Machine-learning estimates, not calculations

Compound & System & Theory & Result \\
\hline
romarchite (SnO) & V_O vacancy beside As on the Sn site & ML-HSE06 & binding energy (positive if they attract) (As_Sn(-1) + v_O(0) → As_Sn–v_O(-1)) 0.46 eV \\
bixbyite In2O3 & Ga replacing an In atom beside C substituting for In & estimated HSE06 & binding energy (positive if they attract) (C_In(+1) + Ga_In(0) → C_In–Ga_In(+1)) 0.33 eV \\